## GaS (gallium monosulfide) (R3m, #160), V_S defect
ML-r2SCAN+rVV10 with HSE06 band edges results
remark: further charges may be stable
(-/0) acceptor level above the valence band: 1.6 eV

## InAs/Al0.875In0.125Sb, strained to In0.125Al0.875Sb (110)
ML-HSE06 with spin–orbit coupling results
remark: this method failed a lab check
valence band offset Ev(InAs) − Ev(In0.125Al0.875Sb): -0.2 eV

## H1 Li23 N8 (P3m1, #156), (0001) facet
ML-r²SCAN results
surface energy σ: 0.5 J/m²

## Ni2 O8 Ti3 (C2, #5), O_i defect
ML-HSE06 results
remark: further charges may be stable
(0/+) donor level above the valence band: 1.1 eV